Properties predicted by machine learning for known or invented materials (not first-principles results):

TlZnMoF6 (space group Imma) | ML-r2SCAN+U | electron effective mass 0.9 electron masses
Sr8Zr7Te3O29 (space group Pnma) | ML-DFT (r2SCAN) | electron effective mass 1.4 electron masses
Ca5MgCdWO6F8 (space group P1) | ML-DFT (r2SCAN) | electron effective mass 4 electron masses
Si18H16N2O4 (space group P-1) | ML-r2SCAN+rVV10 | electron effective mass 1.5 electron masses
K2LiInCl6 (space group P21/c) | ML-r2SCAN+rVV10 | electron effective mass 0.8 electron masses
Sc2SiAs2PtO11 (space group Cmce) | ML-DFT (r2SCAN) | electron effective mass 1.7 electron masses
TiSb2Te2P6O24 (space group P-1) | ML-DFT (r2SCAN) | electron effective mass 7 electron masses
LaHO (space group P4/nmm) | ML-DFT (r2SCAN) | electron effective mass 0.7 electron masses
Mn4Cu2Ge3Te6S3 (space group Cmc21) | ML-r2SCAN+rVV10 | electron effective mass 0.9 electron masses
ScZn3P3 (space group P63/m) | ML-DFT (r2SCAN) | electron effective mass 0.7 electron masses
Ba2Ti3Se8 (space group C2/m) | ML-DFT (r2SCAN) | electron effective mass 1.5 electron masses
Ta2SiS5Br5 (space group C2/c) | ML-r2SCAN+rVV10 | electron effective mass 5 electron masses
MgH3O4F4 (space group R-3) | ML-r2SCAN+U | electron effective mass 15 electron masses
Sc4Si7Se10S10 (space group Ibam) | ML-r2SCAN+rVV10 | electron effective mass 2.7 electron masses
AlGaH8N12 (space group P4332) | ML-r2SCAN+rVV10 | electron effective mass 1.8 electron masses
CsCuMgS2 (space group Cmme) | ML-r2SCAN+rVV10 | electron effective mass 0.5 electron masses